Learned estimates of DFT results for known or invented materials (not calculations):

[ML-r2SCAN+rVV10] trigonal boria-structured B2O3(01−11) covered by NiAl(110): equilibrium interfacial distance d0 = 2.54 Å
[ML-r2SCAN+rVV10] rock salt-structured NbN(110) covered by Sr(111): equilibrium interfacial distance d0 = 2.07 Å
[ML-r2SCAN+rVV10] ilmenite-structured ZnTiO3(0001) covered by Cd(0001): equilibrium interfacial distance d0 = 2.20 Å
[ML-r2SCAN+rVV10] W-terminated CuAl2-structured W2B(001) covered by Ag(001): equilibrium interfacial distance d0 = 2.29 Å
[ML-r2SCAN+rVV10] δ-MoN-structured MoN(0001) covered by Ga(010): equilibrium interfacial distance d0 = 1.14 Å
[ML-r2SCAN+rVV10] V(110) on B-ended NbB2(0001) (aluminium diboride structure): equilibrium interfacial distance d0 = 1.55 Å
[ML-r2SCAN+rVV10] ruthenium diboride-structured RuB2(210) covered by Rh(111): equilibrium interfacial distance d0 = 1.33 Å
[ML-r2SCAN+rVV10] Nb(110) on B2O3(01−11) (trigonal boria structure): equilibrium interfacial distance d0 = 1.91 Å